{"formula": "Nb3Ge/GaN (10-10) contact", "xc": "ML-r2SCAN with HSE06 band edges", "remark": "this method failed a lab check", "φ_Bp [eV]": 2.3}
{"formula": "TiRh3/6H-SiC (000-1) contact", "xc": "ML-r2SCAN with HSE06 band edges", "remark": "this method failed a lab check", "φ_Bp [eV]": 1.9}
{"formula": "Zr2Si/AlGaN2 (000-1) contact", "xc": "ML-r2SCAN with HSE06 band edges", "remark": "this method failed a lab check", "φ_Bp [eV]": 2.7}
{"formula": "Hf2Ga3/β-Ga2O3 (-201) contact", "xc": "ML-r2SCAN with HSE06 band edges", "remark": "this method failed a lab check", "φ_Bp [eV]": 4.4}
{"formula": "V3Pd/BP (110) contact", "xc": "ML-r2SCAN with HSE06 band edges", "remark": "this method failed a lab check", "φ_Bp [eV]": 0.8}
{"formula": "La2Ni3/Si (111) contact", "xc": "ML-r2SCAN with HSE06 band edges", "remark": "this method failed a lab check", "φ_Bp [eV]": 0.7}
{"formula": "ErAu2/ZnO (0001) contact", "xc": "ML-r2SCAN with HSE06 band edges", "remark": "this method failed a lab check; 4f levels left out", "φ_Bp [eV]": 3.2}
{"formula": "Hf5Sn3/Si (110) contact, with interfacial Sc", "xc": "ML-r2SCAN with HSE06 band edges", "remark": "this method failed a lab check", "φ_Bp [eV]": 0.8}
{"formula": "TiAl/Si (110) contact", "xc": "ML-r2SCAN with HSE06 band edges", "remark": "this method failed a lab check", "φ_Bp [eV]": 0.8}
{"formula": "SnP3/Ge (111) contact", "xc": "ML-r2SCAN with HSE06 band edges", "remark": "this method failed a lab check", "φ_Bp [eV]": 0.3}
{"formula": "NbAl3/Si (001) contact, with interfacial Ir", "xc": "ML-r2SCAN with HSE06 band edges", "remark": "this method failed a lab check", "φ_Bp [eV]": 0.6}
{"formula": "PdCu/InP (001) contact", "xc": "ML-r2SCAN with HSE06 band edges", "remark": "this method failed a lab check", "φ_Bp [eV]": 0.9}